NaInW$_{2}$O$_{8}$ in C2/c, No. 15
functional: ML-r2SCAN with spin–orbit coupling
valence spin splitting coefficient α: 0.0000 eV Å

MgGeSi$_{2}$ in Cmcm, No. 63
functional: ML-r²SCAN
permittivity at 633 nm (ε2): 14.9

Tm2Bi2Sn in P42/mnm
functional: ML-r²SCAN
states at Fermi level with spin-orbit coupling: 0.296 per eV per atom

NbAl$_{4}$O$_{3}$ in Cmce, No. 64
functional: ML-r²SCAN
zero point energy: 68.8 meV/atom